Surrogate-model predictions

Calculations on MnP-structured PtSi (011) covered by Pt (111) with estimated r²SCAN+rVV10 (remark: this method has passed no lab check, and failed one on pairs that react) yield an ideal work of separation of 3.56 J m-2.
With estimated r²SCAN+rVV10, we obtain for calcium hexaboride-structured LaB₆ (111) covered by AgMg (110) (remark: this method has passed no lab check, and failed one on pairs that react) an ideal work of separation of 1.54 J m-2.
Calculations on a film of cubic Al (111) on orthorhombic Ta₃S₂ (010) with estimated r²SCAN+rVV10 yield an ideal work of separation of 0.5 J m-2.
With estimated r²SCAN+rVV10, we obtain for a film of cubic LuPd (111) on monoclinic AlNbO₄ (001) (remark: this method failed a lab check: work of separation) an ideal work of separation of 1.37 J m-2.
Calculations on P63/mmc Ti2GaN(0001) on P3121 BeF2(10-10) with estimated r²SCAN+rVV10 (remark: this method failed a lab check: work of separation) yield an ideal work of separation of 1.51 J m-2.
Calculations on a film of cubic K (111) on rhombohedral Bi₂Se₃ (0001) with estimated r²SCAN+rVV10 (remark: this method failed a lab check: work of separation) yield an ideal work of separation of 0.93 J m-2.
Calculations on P213 RhSi(110) on Fm-3m ZrN(100) with estimated r²SCAN+rVV10 yield an ideal work of separation of 2.25 J m-2.
With estimated r²SCAN+rVV10, we obtain for a film of rhombohedral Sb (0001) on hexagonal NbN (10-11) an ideal work of separation of 2.28 J m-2.